{"compound": "CsBiCaCl6", "space_group": "P312", "method": "ML-r2SCAN+rVV10", "electron effective mass [m_e]": 1.8}
{"compound": "amorphous Ge0.9Er0.1O1.95 on 4H-SiC", "method": "ML-r2SCAN with hybrid band edges", "remark": "a learned potential made the glass; this method failed a lab check; 4f levels left out", "ΔE_c (Ge0.9Er0.1O1.95 relative to 4H-SiC) [eV]": 0.0}
{"compound": "scandium tantalum vanadium oxide (Sc4TaV3O16)", "space_group": "Cmmm", "method": "ML-r2SCAN+U, with HSE06's ε∞", "ε_s": 32}
{"compound": "Y3In2Ni15 intermetallic", "space_group": "I4/mmm", "method": "ML-r2SCAN+rVV10", "estimated band gap E_g [eV]": 0.0}
{"compound": "AlO2H(013)", "space_group": "C2/m", "method": "ML-r²SCAN", "ionization potential [eV]": 6.7}
{"compound": "MgBe2N2(10-11) with an Ag2O3(010) overlayer", "method": "ML-r2SCAN+rVV10", "remark": "this method failed a lab check", "work of separation (WoS) [J m-2]": 2.7}
{"compound": "ZnTi3 intermetallic", "space_group": "P42/mnm", "system": "(111) surface", "method": "ML-RPBE", "energy of nitrogen adsorption with the revised Perdew–Burke–Ernzerhof (RPBE) functional [eV]": -3.0}
{"compound": "La0.5Bi0.5Ga0.5In0.5O3/LaScO3 heterojunction grown on SrZrO3(001)", "method": "an ML model of a dielectric-dependent hybrid + SOC", "remark": "this method failed a lab check", "barrier height for holes going from La0.5Bi0.5Ga0.5In0.5O3 to LaScO3 [eV]": 0.6}
{"compound": "Sc15InTe6As3Au3", "space_group": "C2", "method": "ML-r²SCAN", "estimated band gap E_g [eV]": 0.0}
{"compound": "strontium copper nickel fluoride (SrCuNiF6)", "space_group": "C2", "method": "ML-r2SCAN+U", "electron effective mass [m_e]": 31}
{"compound": "gallium platinum oxide (Ga6PtO12)", "space_group": "R-3", "system": "O vacancy (v_{O}) diffusion, ion charge: -2, path: the easiest", "method": "ML-HSE06 on a learned potential's paths", "migration barrier [eV]": 1.0}
{"compound": "scandium tantalum nitride (ScTaN2)", "space_group": "R-3m", "system": "neutral v_{N} defect, N-rich", "method": "ML-r²SCAN", "formation enthalpy [eV]": 3.2}